Estimated by a model fitted to DFT

estimated r2SCAN+rVV10 gives Pm-3m FeCo(110) on Pnma IrSi(101) an interface separation energy of 4.11 J/m2.
estimated r2SCAN+rVV10 predicts that CsCl(110) on a Mg2Sn(111) substrate has an interface separation energy of 0.47 J/m2.
estimated r2SCAN+rVV10 gives P21/c Pd7Se2(100) on Pm-3n Cr3Si(111) an interface separation energy of 4.06 J/m2.
estimated r2SCAN+rVV10 gives NiB(010) on a PrCd(110) substrate an interface separation energy of 2.59 J/m2.
estimated r2SCAN+rVV10 gives Pa(101) on a BaCu4S3(010) substrate (remark: this method failed a lab check: work of separation) an interface separation energy of 1.96 J/m2.
estimated r2SCAN+rVV10 predicts that NbIr(100) on a LaCuO3(01-12) substrate has an interface separation energy of 6.77 J/m2.
estimated r2SCAN+rVV10 gives CsGeI3(11-20) on a ZnTe(110) substrate an interface separation energy of 0.29 J/m2.
estimated r2SCAN+rVV10 predicts that HfSi(110) on a hexagonal NbN(10-10) substrate has an interface separation energy of 2.09 J/m2.
estimated r2SCAN+rVV10 gives Nb5Ge3(110) on a fcc Co(100) substrate an interface separation energy of 4.58 J/m2.
estimated r2SCAN+rVV10 gives Pb(110) on a Rh2S3(010) substrate (remark: this method failed a lab check: work of separation) an interface separation energy of 1.52 J/m2.
estimated r2SCAN+rVV10 predicts that Os(10-11) on a Cu(110) substrate has an interface separation energy of 4.14 J/m2.
estimated r2SCAN+rVV10 predicts that Y6WO12(11-20) on a CaZn2As2(10-11) substrate has an interface separation energy of 1.11 J/m2.